## Zr2Cu2Sn (space group No. 136)
ML-DFT (r2SCAN) results
longitudinal sound velocity: 5.19 km/s

## CrNb3Se8 (space group No. 51)
ML-r²SCAN+rVV10 results
interband contribution to ε_2 at 3 eV: 9.1

## Rb2ZnGe2O6 (space group No. 20), for T = 300 K
ML-DFT (r2SCAN) results
lattice component of thermal diffusivity: 0.46 mm²/s

## Na2Ge2Cl3F5 (space group No. 4)
ML-r²SCAN+rVV10 results
predicted smallest direct gap: 4.52 eV

## Zn2GaTaN4 (space group No. 31)
ML-hybrid DFT (HSE06) results
predicted direct gap E_g,dir with spin-orbit coupling included: 4.00 eV

## TlMoF5 (space group P21/c)
ML-r²SCAN+U results
splitting between the top valence band and the next same-spin band: 0.004 eV

## MgNi3Pt8Se4O24 (space group P4/mmm)
ML-r²SCAN+U results
single-crystal elastic constant C12: 95 GPa

## HfNb (space group No. 59)
ML-DFT (r2SCAN) results
L*: 78.9

## As3Te2S2 (space group No. 12)
ML-r²SCAN+rVV10 results
reflectance trough wavelength: 523 nm

## HfCr6Si6 (space group No. 38)
ML-DFT (r2SCAN) results
single-crystal elastic constant C33: 335 GPa

## SrY6Mg6 (space group No. 71)
ML-DFT (r2SCAN) results
interband contribution to ε_2 at 1.25 eV: 23.2

## interface of InxGa1−xAs (x = 0.9375) with InAs0.0625P0.6875Sb0.25, coherently strained to (001)-oriented InP
ML-HSE06+SOC results
predicted band gap E_g of In0.9375Ga0.0625As: 0.335 eV